Approximate values from a learned model for materials that may not exist (not first-principles results):

[ML-r2SCAN] Pt in Au at 600 K: free energy of segregation to grain boundaries = -0.06 eV
[ML-r2SCAN] Ag alloyed with Zr (T = 500 K): free energy of segregation to grain boundaries = -0.16 eV
[ML-r2SCAN] Mn in Mo at 700 K: free energy of segregation to grain boundaries = -0.38 eV
[ML-r2SCAN] P in Ni at 700 K: free energy of segregation to grain boundaries = -1.02 eV
[ML-r2SCAN] Ag alloyed with Hg (T = 550 K): free energy of segregation to grain boundaries = -0.14 eV
[ML-r2SCAN] N in Ta at 400 K: free energy of segregation to grain boundaries = -1.34 eV
[ML-r2SCAN] Cu alloyed with Tc (T = 400 K): free energy of segregation to grain boundaries = -0.31 eV
[ML-r2SCAN] Al alloyed with Ca (T = 500 K): free energy of segregation to grain boundaries = -1.11 eV
[ML-r2SCAN] Ti in Cu at 750 K: free energy of segregation to grain boundaries = -0.43 eV
[ML-r2SCAN] Ta alloyed with I (T = 450 K): free energy of segregation to grain boundaries = -1.27 eV
[ML-r2SCAN] Co alloyed with Ge (T = 450 K): free energy of segregation to grain boundaries = -0.33 eV
[ML-r2SCAN] Pd alloyed with Ta (T = 400 K): free energy of segregation to grain boundaries = -0.08 eV
[ML-r2SCAN] Te in Cu at 800 K: free energy of segregation to grain boundaries = -0.92 eV
[ML-r2SCAN] Rh alloyed with B (T = 400 K): free energy of segregation to grain boundaries = -1.22 eV
[ML-r2SCAN] Cu in Ti at 550 K: free energy of segregation to grain boundaries = -0.40 eV
[ML-r2SCAN] Pt alloyed with I (T = 800 K): free energy of segregation to grain boundaries = -0.98 eV
[ML-r2SCAN] Ag alloyed with Ga (T = 600 K): free energy of segregation to grain boundaries = -0.19 eV
[ML-r2SCAN] Ba in Pt at 600 K: free energy of segregation to grain boundaries = -1.96 eV
[ML-r2SCAN] Mo alloyed with Ca (T = 450 K): free energy of segregation to grain boundaries = -1.51 eV
[ML-r2SCAN] H dissolved in Co (hcp) at 900 K: free energy of segregation to grain boundaries = -0.16 eV
[ML-r2SCAN] Pd alloyed with Ba (T = 700 K): free energy of segregation to grain boundaries = -1.41 eV
[ML-r2SCAN] Sb in Ni at 500 K: free energy of segregation to grain boundaries = -0.75 eV
[ML-r2SCAN] W alloyed with Cl (T = 650 K): free energy of segregation to grain boundaries = -2.80 eV
[ML-r2SCAN] In in Ir at 450 K: free energy of segregation to grain boundaries = -0.82 eV
[ML-r2SCAN] Pt alloyed with In (T = 550 K): free energy of segregation to grain boundaries = -0.18 eV
[ML-r2SCAN] Ni alloyed with Mn (T = 850 K): free energy of segregation to grain boundaries = -0.21 eV
[ML-r2SCAN] Mo in Rh at 550 K: free energy of segregation to grain boundaries = -0.17 eV
[ML-r2SCAN] Co alloyed with B (T = 600 K): free energy of segregation to grain boundaries = -1.46 eV
[ML-r2SCAN] Cu alloyed with Ge (T = 550 K): free energy of segregation to grain boundaries = -0.39 eV
[ML-r2SCAN] Pt alloyed with Bi (T = 700 K): free energy of segregation to grain boundaries = -0.69 eV
[ML-r2SCAN] Sb in Ir at 600 K: free energy of segregation to grain boundaries = -1.05 eV
[ML-r2SCAN] Au alloyed with N (T = 850 K): free energy of segregation to grain boundaries = -0.29 eV